Estimated by a model fitted to DFT

Crystal; Functional; Remark; Separation work [J/m^2]
film of body-centered cubic V(110) on tetragonal ZrH2(101); estimated r²SCAN+rVV10; -; 3.4
P63/mmc V2GaC(10-10) on P42/mnm GeO2(110); estimated r²SCAN+rVV10; this method failed a lab check: work of separation; 1.6